compound; symmetry; case; functional; result
Ba3Y2Hf3O12; Ia-3d, #230; -; ML-r2SCAN; hole mass 3.8 m_e
B6H16Br6HfN2S2; P2_1/c, #14; -; ML-r2SCAN+rVV10; hole mass 7.4 m_e
TlPdF5; Pmmn, #59; -; ML-r2SCAN+U; hole mass 2.01 m_e
C12H12CdCl2B2; C2/c, #15; -; ML-r2SCAN+rVV10; hole mass 5.0 m_e
NaCdAu3(CN)6; P312, #149; -; ML-r2SCAN; hole mass 1.10 m_e
C11H8IN3O2; P-1, #2; -; ML-r2SCAN+rVV10; hole mass 6.1 m_e
TcCeTeO6; P-31c, #163; -; ML-r2SCAN; hole mass 8.3 m_e
C20H14MnNO3; P-1, #2; -; ML-r2SCAN+rVV10; hole mass 25.7 m_e
Li5CaTi2H4F11; P-3m1, #164; -; ML-r2SCAN; hole mass 11.0 m_e
RbCsF2; Pmc21; -; ML-r2SCAN; hole mass 4.0 m_e
CsAlAsH; P3m1, #156; -; ML-r2SCAN+rVV10; hole mass 1.04 m_e
Ca3(AsO4)2; P1; -; ML-r2SCAN; hole mass 9.1 m_e
HgAuF5; P-1; -; ML-r2SCAN; hole mass 2.30 m_e
RbRhH2; Cmcm, #63; -; ML-r2SCAN; hole mass 0.81 m_e
Y4Zr3O12; P-1, #2; -; an ML model of a calculation of effective masses (r2SCAN on HSE06's structure, without spin-orbit coupling); mean hole mass 6.3 mₑ
Ba3Mg5Sn10Sb12; C2; -; ML-r2SCAN; hole mass 0.68 m_e
SbPO4; P2_1/c, #14; -; ML-r2SCAN; hole mass 2.09 m_e
BeVSi2S4; Pmn2_1, #31; -; ML-HSE06 with spin-orbit coupling where it matters, averaged at 300 K, over all directions; mean hole mass in HSE06 1.30 mₑ
BaZn2O3; Immm, #71; -; ML-r2SCAN; hole mass 1.09 m_e
SrMgNbN3; Pban; -; ML-r2SCAN; hole mass 1.18 m_e
Cs3VO(CO3)(O2)2; Cm, #8; -; ML-r2SCAN; hole mass 32 m_e
LiPtInO4; Imma, #74; -; ML-r2SCAN; hole mass 2.21 m_e
Ca7AgW8O32; P-4, #81; -; ML-r2SCAN+U; hole mass 8.8 m_e
Ba(NH3)2Br2; Pnma, #62; -; ML-r2SCAN+rVV10; hole mass 2.37 m_e
AgCrHfSe4; P2/m; -; ML-r2SCAN; hole mass 0.41 m_e
MgGa3SnP5; C222_1, #20; -; ML-HSE06 with spin-orbit coupling where it matters, averaged at 300 K, over all directions; mean hole mass in HSE06 0.58 mₑ
ordered Cd0.125Zn0.875P2; Pc, #7; carriers: holes; ML-HSE06 with spin-orbit coupling where it matters, averaged at 300 K, over all directions; mean hole mass in HSE06 0.67 mₑ
Ni2HfZrS6; P312; -; ML-r2SCAN; hole mass 1.06 m_e
C26H26I2O3Mo; P1, #1; -; ML-r2SCAN+rVV10; hole mass 17.3 m_e
Mg12AlAg3Sb9As3; Pnma; -; ML-r2SCAN+rVV10; hole mass 0.42 m_e
Cs5W2Br2O6F9; Amm2, #38; -; ML-r2SCAN+rVV10; hole mass 11.5 m_e
Ba3In2(HPO3)6; Pmm2, #25; -; ML-r2SCAN; hole mass 5.4 m_e